Output of a DFT surrogate for real and hypothetical materials (not simulated directly):

compound, functional, remark, electron barrier [eV]
molybdenum disilicide/H-terminated diamond (100) interface, ML-r2SCAN with HSE06 band edges, this method failed a lab check, 4.91
"Pt3Sn on Si(110), with segregated Ba", ML-r2SCAN with HSE06 band edges, this method failed a lab check, 0.61